Estimates, from a fitted model

Columns: ML-estimated Poissons ratio; ML-estimated thermal conductivity [W/mK]; ML-estimated polycrystalline bulk modulus [GPa]; ML-estimated melting temperature T_m [kelvin]
Nb0.25Fe0.75, 0.31, 22.4, 180, 1697
Nb2GaN, 0.27, 21.1, 207, 1970
Ce4Ti(SeO)4, 0.29, 1.35, 80, 1974
Ti0.92Hf0.08N0.93, 0.23, 45.5, 297, 3043
Nd0.9Tm0.1Sc0.9Sb, 0.27, 4.92, 68, 2006
HfCrGe2Te4, 0.24, 1.21, 38.3, 1113
W0.96Mo0.04C1.007, 0.19, 103, 397, 3316
Ce3Ni2B2O0.6N2.4, 0.29, 6.2, 154, 1924
RbCl0.96Br0.04, 0.29, 2.28, 16.6, 958
Cs0.91Ge0.09 (P63/mmc, No. 194), 0.33, 2.00, 2.76, 364
NbV2, 0.39, 14.2, 185, 2087
Ni3V3.92Ti0.08, 0.31, 7.9, 197, 1512
FeAs3 (Im-3, No. 204), 0.18, 6.2, 117, 1190
Nb0.8Sc0.2GaNi2 (Fm-3m), 0.36, 8.8, 170, 1569
La0.07Ho2.93NbO7, 0.27, 0.93, 140, 2349
Be12Ta, 0.10, 55, 142, 2007